rhombohedral MgZn₄Ge₄BiAu₄ [R3m, rhombohedral] by ML-DFT (r2SCAN) -> bulk elastic modulus 82 GPa
orthorhombic Sc₄O₃ [Cmmm, orthorhombic] by ML-DFT (r2SCAN) -> bulk elastic modulus 144 GPa
orthorhombic Ca₄Cu₃Mg [Pmm2, orthorhombic] by ML-DFT (r2SCAN) -> bulk elastic modulus 33.8 GPa
Mg6Zr2Ti3Ni3Pd [P4/mmm] by ML-DFT (r2SCAN) -> bulk elastic modulus 82 GPa
hexagonal SrCaPt₄Sc₂ [P-6m2, hexagonal] by ML-DFT (r2SCAN) -> bulk elastic modulus 82 GPa
K2Pb3(CO3)3F2 [P63/mmc] by ML-r²SCAN+rVV10 -> bulk elastic modulus 58 GPa
Cu6AuO8 [P2/m] by ML-DFT (r2SCAN) -> bulk elastic modulus 115 GPa
orthorhombic SrSbO₂Cl [Cmcm, orthorhombic] by ML-DFT (r2SCAN) -> bulk elastic modulus 53 GPa